Properties predicted by machine learning for known or invented materials.

With ML-r2SCAN+rVV10 with HSE06 band edges, we obtain for a SrCO<sub>3</sub>(101)/tetragonal ZrO<sub>2</sub>(100) stack, coincidence cell 2 a valence band offset E<sub>v</sub>(film) − E<sub>v</sub>(substrate) of -0.52 eV. Calculations on the (001) surface of LaBi2O4Br in P4/mmm (from the bulk band edges) with ML-r2SCAN meta-GGA yield an IP of 6.97 eV.